Cu<sub>2</sub>Cd<sub>3</sub>Ti<sub>3</sub>Cs<sub>3</sub>Cl<sub>22</sub> (R3c) was studied in ML-HSE06 hybrid DFT, where its estimated bandgap equals 1.88 eV.